Estimated by a model fitted to DFT

1. TbHg(100) on an In(110) substrate: estimated r2SCAN+rVV10 work of separation 2.24 J/m²
2. BaWO4(001) on a ZrSe3(001) substrate: estimated r2SCAN+rVV10 work of separation 0.29 J/m²
3. CaZn2As2(10-11) on a tetragonal BaTiO3(100) substrate: estimated r2SCAN+rVV10 work of separation 1.21 J/m²
4. Zr(10-11) on an In(101) substrate: estimated r2SCAN+rVV10 work of separation 2.77 J/m²
5. TiRu(100) on a WB2(10-12) substrate: estimated r2SCAN+rVV10 work of separation 5.19 J/m²
6. W(110) bonded to lithiophosphate-type Li3PO4(010): estimated r2SCAN+rVV10 (remark: this method failed a lab check: a work of adhesion's change between two substrates) work of separation 0.69 J/m²
7. Au(110) on a Ga7Te10(01-12) substrate: estimated r2SCAN+rVV10 (remark: this method failed a lab check: work of separation) work of separation 1.25 J/m²
8. Fm-3m Au(111) on F-43m ZnTe(100): estimated r2SCAN+rVV10 (remark: this method failed a lab check: work of separation) work of separation 0.98 J/m²
9. Fm-3m Pd(110) on Pm-3m NbIr3(100): estimated r2SCAN+rVV10 work of separation 4.72 J/m²
10. BaO(100) on a KZnF3(110) substrate: estimated r2SCAN+rVV10 work of separation 0.44 J/m²
11. LiPb(01-12) on a TiC(100) substrate: estimated r2SCAN+rVV10 work of separation 1.25 J/m²
12. I4/mmm TiGa3(001) on Fm-3m Yb(100): estimated r2SCAN+rVV10 work of separation 2.33 J/m²
13. CuInTe2(110) on a LiI(110) substrate: estimated r2SCAN+rVV10 work of separation 0.49 J/m²
14. Hf3Si2(100) on a Si3Ge(112) [diamond structure (110)] substrate: estimated r2SCAN+rVV10 (remark: this method failed a lab check: work of separation) work of separation 3.18 J/m²
15. Ba2Bi2O5(100) on a GeSe(100) substrate: estimated r2SCAN+rVV10 work of separation 0.54 J/m²
16. Pt2Si(101) on a RbBr(100) substrate: estimated r2SCAN+rVV10 (remark: this method failed a lab check: work of separation) work of separation 0.51 J/m²
17. Fe(110) on a KTbS2(10-14) substrate: estimated r2SCAN+rVV10 (remark: this method failed a lab check: work of separation) work of separation 1.59 J/m²
18. TiAlN2(001) [rock salt (100)] on a FeCo(110) substrate: estimated r2SCAN+rVV10 work of separation 3.02 J/m²
19. Fm-3m Ca(110) on Pnma LaRhO3(110): estimated r2SCAN+rVV10 (remark: this method failed a lab check: work of separation) work of separation 3.82 J/m²
20. NbC(100) on a Ba4Sb2O(001) substrate: estimated r2SCAN+rVV10 (remark: this method failed a lab check: work of separation) work of separation 0.74 J/m²
21. Cmcm Fe3Al2Si4(001) on Pm-3n W(111): estimated r2SCAN+rVV10 work of separation 5.32 J/m²
22. P-3m1 CaZn2As2(10-11) on R-3m RbLaO2(0001): estimated r2SCAN+rVV10 work of separation 0.23 J/m²
23. TiIr3(100) on a Hf2Si(211) substrate: estimated r2SCAN+rVV10 work of separation 5.65 J/m²
24. F-43m ZnSe(110) on Pbca PdS2(001): estimated r2SCAN+rVV10 work of separation 0.26 J/m²